Estimated by a model fitted to DFT

formula, method, remark, interfacial work of separation [J/m^2]
cubic ScAs (100) deposited on cubic HfB12 (100), ML-estimated r²SCAN+rVV10, -, 2.37
Ti (0001)–anti-CdI2-type Ta2C (01−12) interface, ML-estimated r²SCAN+rVV10, "this method has passed no lab check, and failed one on pairs that react", 4.39
cubic BeS (111)B deposited on trigonal SnSe2 (0001), ML-estimated r²SCAN+rVV10, -, 0.44
tetragonal CaO2 (001) deposited on tetragonal MgH2 (101), ML-estimated r²SCAN+rVV10, -, 0.44
tetragonal CdZnTe2 (112) [zincblende (110)] deposited on cubic Ar (111), ML-estimated r²SCAN+rVV10, -, 0.13
B2 TiTc (100) deposited on P-AuBr (001), ML-estimated r²SCAN+rVV10, this method failed a lab check: work of separation, 2.36
cementite-type Cr3C (011) deposited on trigonal TiSe2 (0001), ML-estimated r²SCAN+rVV10, -, 2.16
1T'-MoTe2 (001) deposited on hexagonal YB2 (11-20), ML-estimated r²SCAN+rVV10, -, 1.05
orthorhombic RuB2 (110) deposited on cubic CaSe (100), ML-estimated r²SCAN+rVV10, this method failed a lab check: work of separation, 0.94
tetragonal FePt (100) deposited on tetragonal Sr2TiO4 (001), ML-estimated r²SCAN+rVV10, this method failed a lab check: work of separation, 1.01
hexagonal Nb2AlC (0001) deposited on hexagonal PdTe (0001), ML-estimated r²SCAN+rVV10, -, 3.5
R-3m RbYS2(0001) on R-3m RbLuS2(0001), ML-estimated r²SCAN+rVV10, -, 1.27
Pnma Co2Si(100) on Pm-3m MgAg(100), ML-estimated r²SCAN+rVV10, -, 3.03
rhombohedral GaF3 (10-14) deposited on cubic CsBr (110), ML-estimated r²SCAN+rVV10, -, 0.43
rhombohedral PtTe (0001) deposited on trigonal SrMg2Sb2 (0001), ML-estimated r²SCAN+rVV10, this method failed a lab check: work of separation, 0.62
L10 NbIr (100) deposited on orthorhombic YGe3 (001), ML-estimated r²SCAN+rVV10, -, 3.66
I4/mmm CaO2(001) on Fd-3m MgSc2S4(100), ML-estimated r²SCAN+rVV10, -, 0.48
Pnma MoO3(100) on Pm-3m KMgH3(110), ML-estimated r²SCAN+rVV10, -, 0.57
rhombohedral Sb (0001) deposited on cubic Co2MnSi (111), ML-estimated r²SCAN+rVV10, -, 2.25
fcc Ag (100) deposited on trigonal TiS2 (0001), ML-estimated r²SCAN+rVV10, this method failed a lab check: work of separation, 1.23
Heusler Co2FeSi (110) deposited on tetragonal NbP (001), ML-estimated r²SCAN+rVV10, -, 4.5
cubic BaSnO3 (110) deposited on cubic CaSe (100), ML-estimated r²SCAN+rVV10, -, 0.78
tetragonal MnGa (001) deposited on hexagonal PtSn (10-10), ML-estimated r²SCAN+rVV10, -, 2.52
Im-3m Cr(100) on Pm-3m LiTl(100), ML-estimated r²SCAN+rVV10, -, 2.08